Calculated results with some random noise added

{"formula": "wurtzite AlN", "sg": "P63mc", "case": "nearest-neighbor pair of oxygen replacing a nitrogen atom and substitutional oxygen on the nitrogen sublattice", "xc": "approximate HSE06", "reaction energy gain for O_N(+1) + O_N(+1) → O_N–O_N(+2) [eV]": -0.35}
{"formula": "polar orthorhombic HfO2", "case": "Ti-on-Hf substitution and the F-on-O substitution on neighbouring sites", "xc": "approximate HSE06", "fixed-charge binding energy for F_O(+1) + Ti_Hf(+1) → F_O–Ti_Hf(+2) [eV]": 0.43}
{"formula": "α-quartz SiO2", "case": "nearest-neighbour pair of S occupying one O site and Hf on the Si sublattice", "xc": "approximate HSE06", "remark": "Hf_Si–S_O(+3) may not be converged; S_O(+2) may not be converged; the host may rearrange around S_O(+2)", "binding energy of the pair in charge state +3 [eV]": 2.63}
{"formula": "wurtzite GaN", "case": "1NN complex of Mn at a site normally held by Ga with Al on the Ga sublattice", "xc": "approximate HSE06", "pair binding energy for a Fermi level at the conduction band's bottom [eV]": 0.07}
{"formula": "baddeleyite (ZrO2)", "case": "La_Zr-Mg_Zr complex", "xc": "approximate HSE06", "remark": "the host may rearrange around La_Zr–Mg_Zr(0)", "fixed-charge binding energy for La_Zr(0) + Mg_Zr(0) → La_Zr–Mg_Zr(0) [eV]": 1.38}